Bi3AsP2 (Cc, #9), (010)-oriented surface, from the bulk band edges by ML-HSE06 => ionization potential (IP) 4.54 eV
C4H8N2OS (P2_1/c, #14), (101)-oriented surface, from the bulk band edges by ML-r²SCAN+rVV10 => ionization potential (IP) 5.71 eV
Ca6N3IBr2 (P-3m1, #164), (10-10)-oriented surface, from the bulk band edges by ML-r2SCAN => ionization potential (IP) 4.48 eV
zinc selenide (P3_221, #154), (10-10)-oriented surface, from the bulk band edges by ML-HSE06 => ionization potential (IP) 6.17 eV
YAl3N4 (P2/c), (121) surface, from the bulk band edges by ML-r2SCAN => ionization potential (IP) 4.20 eV
BaGd2NiO5 (Immm, #71), (011)-oriented surface, from the bulk band edges by ML-HSE06 => ionization potential (IP) 3.64 eV
Mg3HfO5 (Pc, #7), (010)-oriented surface, from the bulk band edges by ML-r2SCAN => ionization potential (IP) 6.15 eV
Sr3As4O12I2 (R-3), (11-23) surface, from the bulk band edges by ML-r2SCAN => ionization potential (IP) 6.71 eV
Mg3WN4 (Pmn21), (110) surface, from the bulk band edges by ML-HSE06 => ionization potential (IP) 5.40 eV
HfTl2PtO7 (Pm, #6), (001)-oriented surface, from the bulk band edges by ML-HSE06 => ionization potential (IP) 7.07 eV
La2Ti3O9 (Cm, #8), (20-1)-oriented surface, from the bulk band edges by ML-HSE06 => ionization potential (IP) 7.22 eV
Sr2PbNiO6 (P21/c), (010) surface, from the bulk band edges by ML-HSE06 => ionization potential (IP) 7.14 eV
TiCo(CN)6 (P63/mmc), (10-10) surface, from the bulk band edges by ML-HSE06 => ionization potential (IP) 7.51 eV
NaAgSc2O4 (P-3m1, #164), (01-12)-oriented surface, from the bulk band edges by ML-r²SCAN+rVV10 => ionization potential (IP) 5.00 eV
NiZrO3 (R-3, #148), (3-2-12)-oriented surface, from the bulk band edges by ML-HSE06 => ionization potential (IP) 7.43 eV
strontium orthosilicate (I-42m, #121), (102)-oriented surface, from the bulk band edges by ML-HSE06 => ionization potential (IP) 6.03 eV